{"formula": "amorphous Si84Sc16 oxynitride with 10% N", "xc": "ML-r²SCAN", "remark": "a learned potential made the glass", "predicted band gap Eg including band-tail states [eV]": 3.73}
{"formula": "NaCaAs", "sg": "F-43m", "xc": "ML-r2SCAN+rVV10", "mh* [m_0]": 2.91}
{"formula": "Ca4AsTe2Cl", "sg": "I4/mmm", "xc": "ML-HSE", "predicted E_gap [eV]": 1.98}
{"formula": "LiAl2O2N", "sg": "Pmc21", "xc": "ML-r2SCAN+rVV10", "K0 [GPa]": 132}
{"formula": "Si", "sg": "Fd-3m", "case": "Mn on Si's site, in the growth that favours it most", "xc": "ML-r2SCAN with HSE06 band edges", "remark": "further charges may be stable", "formation energy (EF = Eg/2) [eV]": 2.66}
{"formula": "ScZr3N2 (10-10)", "sg": "P6_3/mmc", "xc": "ML-r²SCAN", "specific surface energy [J m⁻²]": 1.71}
{"formula": "RhIn deposited on ZnTe(001)", "xc": "ML-r²SCAN", "interface energy per unit area [J m⁻²]": 0.82}
{"formula": "melt-quenched amorphous (HfO2)0.919(Y2O3)0.043(Ga2O3)0.038", "xc": "ML-r2SCAN+rVV10", "remark": "a learned potential made the glass", "mass density ρm [g/cm³]": 8.94}
{"formula": "amorphous Tb0.7Ba0.3O0.98N0.25 on 4H-SiC", "xc": "ML-r2SCAN with hybrid band edges", "remark": "a learned potential made the glass; this method failed a lab check; 4f levels left out", "CBO (insulator minus the semiconductor) [eV]": -0.29}
{"formula": "Pd(001) on Nb2O5(111) (B-type pentoxide structure)", "xc": "ML-r2SCAN+rVV10 with HSE06 band edges", "n-SBH [eV]": 0.92}
{"formula": "BeZrI6", "sg": "Cm", "xc": "ML-r2SCAN+D4", "K0 [GPa]": 9.4}
{"formula": "Y3RuBi (10-1)", "sg": "P2_1/m", "xc": "ML-r²SCAN", "work function [eV]": 3.10}